Machine-learning estimates for possibly hypothetical materials

Compound, Space group, Functional, Bare plasma frequency ωpl [eV]
Mg9Ni10Ag6Pt14Au3, "P-3m1, #164", ML-r2SCAN meta-GGA, 3.97